Approximate values: calculated results with some random noise added.

The approximate HSE06+SOC functional places the hole barrier from Hg0.3125Mg0.6875Te into Hg0.625Cd0.375Se0.25Te0.75 for the junction between HgMgTe (Hg fraction 0.3125) and Hg0.625Cd0.375Se0.25Te0.75 (substrate: MgTe(001)) at -0.45 eV.
The predicted hole barrier from Al0.5625Ga0.4375As into Al0.9375Ga0.0625As0.6875P0.3125 for Al0.5625Ga0.4375As/Al0.9375Ga0.0625As0.6875P0.3125 on Al0.75Ga0.25As(001), using approximate HSE06+SOC, is 0.34 eV.
For β-In0.25Ga1.75O3/β-Al0.25In0.5Ga1.25O3 on β-In0.25Ga1.75O3(−201) (remark: this method failed a lab check: barrier for holes), the hole barrier from β-In0.25Ga1.75O3 into β-Al0.25In0.5Ga1.25O3 expected from approximate dielectric-dependent hybrid+SOC is -0.08 eV.
For reference, the approximate HSE06+SOC hole barrier from InP into In0.625Ga0.375As0.4375P0.5625 for InP/In0.625Ga0.375As0.4375P0.5625 on InP(001) is -0.25 eV.
For the junction between SrTiO3 and PbSnO3 (substrate: KTaO3(001)), the approximate dielectric-dependent hybrid+SOC hole barrier from SrTiO3 into PbSnO3 is -0.27 eV.
Question: For In0.5625Al0.4375As0.375Sb0.625/InAs on InAs(001), what is the hole barrier from In0.5625Al0.4375As0.375Sb0.625 into InAs in approximate HSE06+SOC? Answer: about 0.36 eV.
Approximate HSE06+SOC | Hg0.5625Mg0.4375Te/MgTe on CdTe(110) | hole barrier from Hg0.5625Mg0.4375Te into MgTe | 0.73 eV
The table lists the approximate HSE06+SOC hole barrier from AlAs0.5625Sb0.4375 into GaAs0.625Sb0.375 for the junction between AlAsSb (Sb fraction 0.4375) and GaAsSb (Sb fraction 0.375) (substrate: AlAs0.5625Sb0.4375(001)) as -0.5 eV.
The hole barrier from Al0.25Ga0.75N into In0.0625Al0.875Ga0.0625N for the junction between AlGaN (Al fraction 0.25) and In0.0625Al0.875Ga0.0625N (substrate: GaN(0001)) (remark: this method failed a lab check: barrier for holes), according to approximate HSE06+SOC, is about 0.2 eV.
At the approximate HSE06+SOC level, the hole barrier from Zn0.6875Mg0.3125Se0.0625Te0.9375 into Hg0.1875Mg0.8125Se0.875Te0.125 for the junction between Zn0.6875Mg0.3125Se0.0625Te0.9375 and Hg0.1875Mg0.8125Se0.875Te0.125 (substrate: GaSb(110)) is about 1.1 eV.
